Estimates from a network trained on simulations for possibly hypothetical materials (not calculations)

ML-DFT (r2SCAN) predicts that Sc₅Pd₂ [C2/c, No. 15] has a cohesive energy of 4.59 eV/atom. ML-r²SCAN+rVV10 gives Sn₅N₃ [C2/m, No. 12] a cohesive energy of 3.96 eV/atom. ML-DFT (r2SCAN) gives Hf₆Zn₆InSiIr₆ [I4̄2m, No. 121] a cohesive energy of 5.56 eV/atom. ML-DFT (r2SCAN) predicts that Mg5PtP12Se36 [C2/m] has a cohesive energy of 3.06 eV/atom. ML-DFT (r2SCAN) gives Pd₈Ge₂Sn [C2/m, No. 12] a cohesive energy of 4.45 eV/atom. ML-DFT (r2SCAN) gives NaAg₄F₅ [I4/m, No. 87] a cohesive energy of 3.17 eV/atom. ML-r²SCAN+rVV10 predicts that Nb₃Te₂Se₄ [Cm, No. 8] has a cohesive energy of 4.83 eV/atom. ML-r²SCAN+rVV10 gives K2Cu2CeTe4 [C2/m] a cohesive energy of 3.68 eV/atom. ML-DFT (r2SCAN) gives CrTc4Se3S5O15 [Pm] a cohesive energy of 4.56 eV/atom. ML-DFT (r2SCAN) predicts that PdTi2P3 [Imm2] has a cohesive energy of 4.92 eV/atom. ML-DFT (r2SCAN) predicts that CaPtIr₂Si₄ [R3̄m, No. 166] has a cohesive energy of 5.82 eV/atom. ML-DFT (r2SCAN) gives ScPaOs [Pnma, No. 62] a cohesive energy of 6.61 eV/atom. ML-DFT (r2SCAN) predicts that Mg₄InFe₅Ni₄Ru₁₅ [C2/c, No. 15] has a cohesive energy of 5.00 eV/atom. ML-DFT (r2SCAN) predicts that CeInSiGe [C2/m, No. 12] has a cohesive energy of 4.23 eV/atom. ML-DFT (r2SCAN) predicts that TiTa63N64 [Fm-3m] has a cohesive energy of 7.31 eV/atom. ML-DFT (r2SCAN) gives BaSrCdI₆ [Pmn2₁, No. 31] a cohesive energy of 2.93 eV/atom.